Surrogate-model predictions:

Calculations on a (100) slab of ScCrPt4Ga2 intermetallic (P4/mmm) with ML-DFT (r2SCAN) yield a work function of 4.5 eV.

With ML-r2SCAN+rVV10, we obtain for amorphous Zn49Sn31Si20 oxide (remark: a learned potential made the glass) a formation energy of -2.0 eV/atom.

Calculations on ordered SiTe0.5Se1.5 (Cm) with ML-r2SCAN+rVV10 yield a hole mass of 1.4 m_e.

With ML-r2SCAN+rVV10, we obtain for the interface between Pd(111) and FeB-type TiSi(001) (remark: this method failed a lab check) a work of separation of 4.3 J/m².

Calculations on SrZn2MoN4 (I-42d) with ML-hybrid DFT (HSE06) yield a predicted band gap of 2.7 eV.

With ML-DFT (r2SCAN), we obtain for RbCr(SeO3)2 (Pnma) a shear modulus of 29 GPa.

With ML-DFT (r2SCAN), we obtain for Fe79P17Ta4 amorphous alloy (remark: a learned potential made the glass; the modulus is about 15% above a fully relaxed glass's) a Young's modulus of 149 GPa.

With ML-DFT (PBEsol), we obtain for Fe5Ir3 intermetallic (P4/mmm) a resistivity at 300 K of 10 μΩ cm.

Calculations on the rhodium aluminum silicide RhAlSi (P21/m) with ML-r2SCAN+rVV10 yield a shear modulus of 59 GPa.

Calculations on P63/mmc NiSb(10-10) on Fm-3m Cs2SnCl6(100) with ML-r2SCAN+rVV10 (remark: this method failed a lab check) yield a work of separation of 0.2 J/m².

With ML-r2SCAN with HSE06 band edges, we obtain for a Rh/ZnO(0001) stack (remark: this method failed a lab check) an electron barrier of 0.9 eV.

With ML-DFT (r2SCAN), we obtain for La3OS2 (P-3m1) a formation energy of -2.6 eV per atom.

With ML-HSE06 + SOC, we obtain for AlAs0.9375P0.0625/InP on InP(001) (remark: this method failed a lab check) an electron barrier from the first layer into the second of -0.3 eV.

With ML-DFT (r2SCAN), we obtain for Ba4La2Ni4Ag3Ge3Pt (P1) a bulk modulus of 49 GPa.

With ML-r2SCAN+rVV10, we obtain for the As(0001)/single-layer PtSe2 junction a unrelaxed work of separation of 0.3 J/m².

With ML-hybrid DFT (HSE06), we obtain for SrCa2CoF8 (P2/m) an electronic permittivity of 2.2.